Estimates for ideal, clean interfaces

ML-r²SCAN+rVV10 gives P63/mmc Nb4AlC3(0001) on I4/mmm Sr2ZnN2(110) (remark: this method failed a lab check: work of separation) a work of separation of 3 J m-2.

ML-r²SCAN+rVV10 predicts that an Au (111)/AlTi$_{4}$N$_{3}$ (0001) stack has a work of separation of 4.7 J m-2.

ML-r²SCAN+rVV10 gives the Zn (0001)–Si-ended Ti$_{3}$SiC$_{2}$ (0001) interface (remark: this method has passed no lab check, and failed one on pairs that react) a work of separation of 1.7 J m-2.

ML-r²SCAN+rVV10 predicts that a CaWO$_{4}$ (112)/Si (111) stack has a work of separation of 1.2 J m-2.

ML-r²SCAN+rVV10 predicts that Pnnm Bi2O2S(110) on P-6m2 GaSe(0001) has a work of separation of 0.3 J m-2.

ML-r²SCAN+rVV10 predicts that a Ru$_{7}$B$_{3}$ (10-10)/PtIn$_{2}$ (111) stack has a work of separation of 3 J m-2.

ML-r²SCAN+rVV10 predicts that a 6H SiC (10-10)/AlN (10-10) stack has a work of separation of 4.4 J m-2.

ML-r²SCAN+rVV10 gives an Os (10-11)/SrGa$_{4}$O$_{7}$ (100) stack (remark: this method failed a lab check: work of separation) a work of separation of 2.7 J m-2.

ML-r²SCAN+rVV10 gives a TiSi$_{2}$ (001) [Fddd]/SmRh (111) stack a work of separation of 3.7 J m-2.

ML-r²SCAN+rVV10 predicts that a ZrTe (10-10)/MgGeAs$_{2}$ (100) stack (remark: this method failed a lab check: work of separation) has a work of separation of 0.4 J m-2.

ML-r²SCAN+rVV10 gives a GaPO$_{4}$ (10-12)/GaAsO$_{4}$ (01-12) stack a work of separation of 1.7 J m-2.

ML-r²SCAN+rVV10 gives a ThOTe (001)/ZnSnAs$_{2}$ (100) stack a work of separation of 0.4 J m-2.

ML-r²SCAN+rVV10 predicts that Pnma PdSi(011) on P63/mmc Hf2S(0001) has a work of separation of 4.1 J m-2.

ML-r²SCAN+rVV10 gives a V (100)/Na (110) stack a work of separation of 1 J m-2.

ML-r²SCAN+rVV10 predicts that a CuSe$_{2}$ (010)/NaNO$_{3}$ (10-11) stack (remark: this method failed a lab check: work of separation) has a work of separation of 0.2 J m-2.

ML-r²SCAN+rVV10 gives an YAg (100)/LaTe (100) stack a work of separation of 1.3 J m-2.

ML-r²SCAN+rVV10 predicts that a cubic CuI (100)/cubic CdSe (100) stack has a work of separation of 0.7 J m-2.

ML-r²SCAN+rVV10 predicts that a V (110)/Ti$_{5}$Si$_{3}$ (0001) stack has a work of separation of 4.5 J m-2.

ML-r²SCAN+rVV10 predicts that the Ag (001)–NiSi (210) interface (remark: this method has passed no lab check, and failed one on pairs that react) has a work of separation of 2.2 J m-2.

ML-r²SCAN+rVV10 gives P21/c Pd7Se2(100) on Pm-3m VIr3(111) a work of separation of 3.5 J m-2.

ML-r²SCAN+rVV10 gives Pm-3m TiRu(110) on F-43m GaP(100) (remark: this method failed a lab check: work of separation) a work of separation of 3.3 J m-2.

ML-r²SCAN+rVV10 predicts that Zr(0001) on ZnGa2O4(001) (spinel structure) (remark: this method failed a lab check: a work of adhesion's change between two substrates) has a work of separation of 2.9 J m-2.

ML-r²SCAN+rVV10 gives a ScAl$_{3}$ (111)/CuInSe$_{2}$ (103) stack (remark: this method failed a lab check: work of separation) a work of separation of 1.6 J m-2.

ML-r²SCAN+rVV10 predicts that an Er (10-11)/CaF$_{2}$ (111) stack (remark: this method failed a lab check: work of separation) has a work of separation of 0.9 J m-2.

ML-r²SCAN+rVV10 gives a Nb$_{4}$N$_{5}$ (100)/Be (10-10) stack a work of separation of 3.1 J m-2.

ML-r²SCAN+rVV10 predicts that Fd-3m Ge(110) on R-3m NaHF2(01-12) has a work of separation of 0.3 J m-2.

ML-r²SCAN+rVV10 predicts that a NbSe$_{3}$ (10-1)/SiTe$_{2}$ (10-10) stack has a work of separation of 0.2 J m-2.

ML-r²SCAN+rVV10 predicts that Fm-3m MgSe(100) on Fd-3m MgSc2S4(100) has a work of separation of 0.6 J m-2.

ML-r²SCAN+rVV10 gives R-3m LiPb(10-11) on P63/mmc NiSb(0001) a work of separation of 2.3 J m-2.

ML-r²SCAN+rVV10 predicts that an IrO$_{2}$ (100)/CuNbO$_{3}$ (110) stack (remark: this method failed a lab check: work of separation) has a work of separation of 2 J m-2.

ML-r²SCAN+rVV10 predicts that an Ir$_{2}$Si (010)/Cu$_{3}$Au (110) stack has a work of separation of 3.6 J m-2.

ML-r²SCAN+rVV10 gives a Pd (111)/Mo$_{5}$Ge$_{3}$ (110) stack a work of separation of 4.4 J m-2.